# Properties predicted by machine learning for known or invented materials (not calculations)

[ML-r2SCAN+U] As6 Cu2 In3 O24 V1 (space group C2221): electron density-of-states effective mass = 11.9 m0
[ML-r2SCAN+rVV10] O2 Sn1 Zn1 (space group P-4m2): electron density-of-states effective mass = 0.79 m0
[ML-r2SCAN+rVV10] C12H16F6Sb2O4V2 (space group P-1): electron density-of-states effective mass = 9.3 m0
[ML-r2SCAN] Na1 Np1 O4 Rb2 (space group Cmmm): electron density-of-states effective mass = 12.3 m0
[ML-r2SCAN+rVV10] Fr2TcBr6 (space group Fm-3m): electron density-of-states effective mass = 3.4 m0
[ML-r2SCAN] BaIn2As2O7 (space group R32): electron density-of-states effective mass = 1.58 m0
[ML-r2SCAN+rVV10] RbSH2 (space group C2): electron density-of-states effective mass = 0.60 m0
[ML-r2SCAN] Ca1 Hf1 Lu2 Se6 (space group C2): electron density-of-states effective mass = 1.27 m0